Surrogate-model predictions

| crystal | case | theory | migration barrier [eV] |
|---|---|---|---|
| 4H-SiC | S_i migration, +1 charge state | estimated DFT-r2SCAN | 2.19 |
| α-quartz GeO2 | Fe_i migration, neutral | ML-estimated DFT-r2SCAN | 0.4 |
| monoclinic HfO2 | diffusion of Hf-site In via Hf vacancies, -5 charge state | estimated DFT-r2SCAN | 2.32 |